Estimates, from a fitted model

Columns: ML-estimated band gap [eV]; ML-estimated highest Γ-point phonon frequency [cm⁻¹]
YH₁₂Br₃O₆: 5.42, 3200
BaMg₂N₂ (barium magnesium nitride): 2.32, 510
Ba₃YNb₃O₁₂ (barium yttrium niobium oxide) (R3̄): 4.04, 850
Rb₇Ta₀.₂Nb₀.₈As₄ (rubidium tantalum niobium arsenide): 1.21, 290
CaCoF₄ (calcium cobalt fluoride): 5.09, 500
Ru7Mo0.9W0.1Se16: 0.87, 320
CuH₅B₃O₈ (P2₁): 3.56, 3200
Ag₂Al₂Bi₂Br₈S₃: 2.01, 450
TiSi0.8Ge0.2Ru2: 0.23, 330
AlW0.04Mo3.96S8: 0.62, 500
YN₅Si₃: 4.64, 1100
K₂S₆PtAs₂: 1.66, 410
Ba2Cu2GeMoO9: 2.23, 920
Cd₃Te₃O₁₀: 3.38, 720
MnTi₂O₂(PO₄)₂: 2.46, 1200
Sr₃Ca₁.₆₈Cr₁.₃₂Se₈ (strontium calcium chromium selenide): 1.21, 290